Approximate values: calculated results with some random noise added.

The unrelaxed work of separation obtained with approximate r2SCAN meta-GGA for Ru3Al on amorphous Al2O3 (remark: a learned potential made the glass) is 1.63 J/m².
The table lists the approximate HSE06 hybrid DFT segregation energy (from the interior of GaN) for interfacial N-site Se in the In0.25Ga0.75N/GaN(0001) heterostructure (2.85×10¹⁴ per cm²) as about -0.48 eV.
With the approximate dielectric-dependent hybrid + SOC functional, the electron barrier from the first layer into the second for the β-Ga2O3/β-Al1.25In0.25Ga0.5O3 interface on β-Al1.25In0.25Ga0.5O3(001) works out to 0.67 eV.
Result for the Rh host with Ti solute at T = 400 K, approximate r2SCAN meta-GGA level, free energy of segregation to grain boundaries: -0.5 eV.
The approximate r2SCAN meta-GGA number for the segregation energy at the deepest site of the Ru host with Tc solute at T = 600 K is about 0.0 eV.
In the approximate HSE06 hybrid DFT description of In-site Hf complexed with In-site W (Hf_{In}–W_{In}) in cubic In2O3, the binding energy (positive if they attract) (between neutral defects) is -0.53 eV.
For the vacancy formation energy for migration of the In_{Mo}–Va_{Mo} pair in Mo, the approximate r2SCAN meta-GGA value is about 3.0 eV.
Using approximate HSE06 hybrid DFT, we find that the binding energy (positive if they attract) (between neutral defects) for C on O's site next to Zn on In's site in bixbyite In2O3 (Ia-3) is 4.19 eV.
Approximate PBE0 | Cl on O's site next to Ga on Al's site in alpha-Al2O3 (R-3c) | transition level above valence band (+1/-1) | 6.85 eV
The segregation energy from the bulk obtained with approximate r²SCAN (VASP, relaxed, cutoff ev: 420, datasets: semicore, spin orbit: False) for sample 3 of the Si/amorphous Ti0.50Si0.50 junction with Si replaced by In at site 1 of the film (neighbour shell of 4 Ti and 3 Si) is about -0.84 eV.
In this work, the electron barrier from the lower sheet into the upper for a GeSe/HgI2 van der Waals heterostructure at the approximate r²SCAN+rVV10 with HSE06 band edges level is 0.42 eV.
Approximate HSE06 hybrid DFT predicts the partition energy (inside GaAs less inside Ge) for the Li interstitial at the interface between GaAs and the Ge(110) substrate (1.46×10¹⁴ per cm²) to be about 0.1 eV.
Here the activation energy of diffusion for migration of the Ni_{W}–Va_{W} pair in W is given by approximate r2SCAN meta-GGA as 5.2 eV.
According to approximate r²SCAN (Ansatz, on VASP's structure, k points: 4), the segregation energy from the bulk for boron replacing silicon at site 3 (surrounded by 4 Ti and 2 Si) in atomic plane 1 of sample 7 of an amorphous Ti0.50Si0.50 contact on silicon equals about -0.38 eV.
The binding energy (positive if they attract) (Fermi level at the valence band's top) for Zn-site Mg complexed with Zn-site Si (Mg_{Zn}–Si_{Zn}) in zinc oxide ZnO, according to approximate HSE06 hybrid DFT, is about 0.22 eV.
Evaluating the electron barrier for CdZnTe2(001) with a Na overlayer (remark: this method failed a lab check: a barrier's change between two contacts on one III–V crystal; this method failed a lab check: a barrier's change between two nitrides or other such compounds on Si or Ge) with approximate r²SCAN with HSE06 band edges gives 0.1 eV.
The approximate r²SCAN+rVV10 with HSE06 band edges prediction for the electron barrier of monolayer TiS3 on TiC(100) (remark: this method failed a lab check: a barrier's change between two contacts, against spectra) is 0.05 eV.
